Compound & Symmetry & Method & Estimated Eg [eV] \\
\hline
LaRh2GaZn & I4mm & ML-DFT-r2SCAN & 0.00 \\